Predictions of a model fitted to DFT for real and hypothetical materials (not first-principles results).

[ML-r2SCAN shifted to the HSE06 gap] Cu2HfTeS2 in C2/m, no. 12: lowest photon energy with direct absorption coefficient α_dir ≥ 10 μm⁻¹ = 2.06 eV
[ML-r2SCAN+rVV10 shifted to the HSE06 gap] C5H11NO5S in P-1, no. 2: lowest photon energy with direct absorption coefficient α_dir ≥ 10 μm⁻¹ = 7.91 eV
[ML-r2SCAN shifted to the HSE06 gap] RbLiHgO2 in C2/m, no. 12: lowest photon energy with direct absorption coefficient α_dir ≥ 10 μm⁻¹ = 3.97 eV
[ML-r2SCAN+U shifted to the HSE06 gap] Nb3V3CuReO16 in C2/c: lowest photon energy with direct absorption coefficient α_dir ≥ 10 μm⁻¹ = 1.50 eV
[ML-r2SCAN shifted to the HSE06 gap with spin–orbit coupling] RbSnF3 in Pm-3m: lowest photon energy with direct absorption coefficient α_dir ≥ 10 μm⁻¹ = 3.53 eV
[ML-r2SCAN shifted to the HSE06 gap] Cs2PbTa2O7 in Imm2, no. 44: lowest photon energy with direct absorption coefficient α_dir ≥ 10 μm⁻¹ = 5.16 eV
[ML-r2SCAN+rVV10 shifted to the HSE06 gap] CsY3S5 in Pnma, no. 62: lowest photon energy with direct absorption coefficient α_dir ≥ 10 μm⁻¹ = 3.91 eV
[ML-r2SCAN+U shifted to the HSE06 gap] Cu2Al5(PO4)6 in I-42d: lowest photon energy with direct absorption coefficient α_dir ≥ 10 μm⁻¹ = 3.69 eV
[ML-r2SCAN shifted to the HSE06 gap] TlGeAsO6 in P312: lowest photon energy with direct absorption coefficient α_dir ≥ 10 μm⁻¹ = 3.81 eV
[ML-r2SCAN+U shifted to the HSE06 gap] calcium thorium phosphate in P1, no. 1: lowest photon energy with direct absorption coefficient α_dir ≥ 10 μm⁻¹ = 7.37 eV
[ML-r2SCAN shifted to the HSE06 gap] Mg6TiSi12O29 in P-1, no. 2: lowest photon energy with direct absorption coefficient α_dir ≥ 10 μm⁻¹ = 6.10 eV
[ML-r2SCAN shifted to the HSE06 gap] Mg2SnGeH4 in Pmn2_1, no. 31: lowest photon energy with direct absorption coefficient α_dir ≥ 10 μm⁻¹ = 2.65 eV
[ML-r2SCAN shifted to the HSE06 gap] Cs6PtGa4S10 in P-1, no. 2: lowest photon energy with direct absorption coefficient α_dir ≥ 10 μm⁻¹ = 4.27 eV
[ML-r2SCAN shifted to the HSE06 gap] Cs2HPuO5 in Immm, no. 71: lowest photon energy with direct absorption coefficient α_dir ≥ 10 μm⁻¹ = 3.58 eV
[ML-r2SCAN shifted to the HSE06 gap] KLiSeO3 in P-3m1, no. 164: lowest photon energy with direct absorption coefficient α_dir ≥ 10 μm⁻¹ = 6.24 eV
[ML-r2SCAN shifted to the HSE06 gap with spin–orbit coupling] Cs4MnBr6 in R-3c, no. 167: lowest photon energy with direct absorption coefficient α_dir ≥ 10 μm⁻¹ = 5.69 eV